{"compound": "TlSnCeI6", "space_group": "P312", "method": "ML-r²SCAN+U+rVV10 shifted to the HSE06 gap", "birefringence at 589 nm": 0.048}
{"compound": "BaLaO2I", "space_group": "Cmcm", "method": "ML-r²SCAN+rVV10 shifted to the HSE06 gap", "birefringence at 589 nm": 0.072}
{"compound": "Li5NIF", "space_group": "Imm2", "method": "ML-r²SCAN shifted to the HSE06 gap", "birefringence at 589 nm": 0.034}
{"compound": "Mg3PN", "space_group": "Pmc21", "method": "ML-r²SCAN+rVV10 shifted to the HSE06 gap", "birefringence at 589 nm": 0.044}
{"compound": "Bi1 La1 O1 Se2", "space_group": "P4/nmm", "method": "ML-r²SCAN shifted to the HSE06 gap + SOC", "birefringence at 589 nm": 0.85}
{"compound": "C14H10S5", "space_group": "P-1", "method": "ML-r²SCAN+rVV10 shifted to the HSE06 gap", "birefringence at 589 nm": 0.76}
{"compound": "C11H12O2S", "space_group": "P-1", "method": "ML-r²SCAN+rVV10 shifted to the HSE06 gap", "birefringence at 589 nm": 0.36}
{"compound": "Ca2 Ce1 N6 Ta2", "space_group": "I4/mmm", "method": "ML-r²SCAN shifted to the HSE06 gap", "birefringence at 589 nm": 0.57}
{"compound": "Bi4 S3 Se3", "space_group": "R3m", "method": "ML-r²SCAN+rVV10 shifted to the HSE06 gap", "birefringence at 589 nm": 0.55}
{"compound": "Cs1 In1 O8 W2", "space_group": "P2/c", "method": "ML-r²SCAN shifted to the HSE06 gap", "birefringence at 589 nm": 0.078}
{"compound": "Ag2 Ca1 F8", "space_group": "I422", "method": "ML-r²SCAN shifted to the HSE06 gap", "birefringence at 589 nm": 0.180}
{"compound": "SrAgInF6", "space_group": "P-31c", "method": "ML-r²SCAN shifted to the HSE06 gap", "birefringence at 589 nm": 0.0188}
{"compound": "Br6 Ge1 Pb1 Rb2", "space_group": "P21/c", "method": "ML-r²SCAN+rVV10 shifted to the HSE06 gap", "birefringence at 589 nm": 0.061}
{"compound": "Br2 Pd1 S2 Se4", "space_group": "P-1", "method": "ML-r²SCAN+rVV10 shifted to the HSE06 gap", "birefringence at 589 nm": 0.94}
{"compound": "RbLi2TlBr6", "space_group": "Cm", "method": "ML-r²SCAN+rVV10 shifted to the HSE06 gap", "birefringence at 589 nm": 0.101}
{"compound": "Mg1 Ni1 O6 Ti2", "space_group": "P-1", "method": "ML-r²SCAN+U shifted to the HSE06 gap", "birefringence at 589 nm": 0.132}
{"compound": "Bi2 Rb2 Zr1", "space_group": "Ibam", "method": "ML-r²SCAN+rVV10 shifted to the HSE06 gap", "birefringence at 589 nm": 0.87}
{"compound": "Al4 O24 P3 Sn4 Ta1", "space_group": "Pnc2", "method": "ML-r²SCAN+rVV10 shifted to the HSE06 gap", "birefringence at 589 nm": 0.047}
{"compound": "Cs2KCo(CN)6", "space_group": "P21/c", "method": "ML-r²SCAN shifted to the HSE06 gap", "birefringence at 589 nm": 0.0054}
{"compound": "La1 Mn2 Mo2 O12 Sr3", "space_group": "P1", "method": "ML-r²SCAN+U shifted to the HSE06 gap", "birefringence at 589 nm": 0.42}
{"compound": "Gd2(SiN2)3", "space_group": "R-3c", "method": "ML-r²SCAN shifted to the HSE06 gap", "birefringence at 589 nm": 0.040}
{"compound": "Cu1 Er4 Li6 O10", "space_group": "Ibam", "method": "ML-r²SCAN shifted to the HSE06 gap", "birefringence at 589 nm": 0.081}
{"compound": "Ba1 Cu2 Se4 Sn1", "space_group": "I222", "method": "ML-r²SCAN+rVV10 shifted to the HSE06 gap", "birefringence at 589 nm": 0.37}
{"compound": "O3 Ra1 Ti1", "space_group": "Amm2", "method": "an ML model of an independent-particle absorption spectrum (r²SCAN, shifted to HSE06's gap)", "birefringence at 589 nm": 0.090}
{"compound": "Co1 Lu3 O6", "space_group": "Cmc21", "method": "ML-r²SCAN+U shifted to the HSE06 gap", "birefringence at 589 nm": 0.119}
{"compound": "IrMo2O6", "space_group": "P321", "method": "ML-r²SCAN+U", "birefringence at 589 nm": 0.30}
{"compound": "F8 Ga2 Pd1", "space_group": "C2/m", "method": "ML-r²SCAN+rVV10 shifted to the HSE06 gap", "birefringence at 589 nm": 0.108}
{"compound": "Ba3 Br2 O2", "space_group": "C2/m", "method": "ML-r²SCAN+rVV10 shifted to the HSE06 gap", "birefringence at 589 nm": 0.039}
{"compound": "C2 Mg1 Na2 O6", "space_group": "R-3", "method": "ML-r²SCAN+U shifted to the HSE06 gap", "birefringence at 589 nm": 0.176}
{"compound": "Ca2 Cl6 Hg1", "space_group": "C2/m", "method": "ML-r²SCAN shifted to the HSE06 gap + SOC", "birefringence at 589 nm": 0.058}
{"compound": "C15H11NO", "space_group": "P1", "method": "ML-r²SCAN shifted to the HSE06 gap", "birefringence at 589 nm": 0.47}
{"compound": "Mo2 Pa1 Te6", "space_group": "P3m1", "method": "ML-r²SCAN shifted to the HSE06 gap + SOC", "birefringence at 589 nm": 0.75}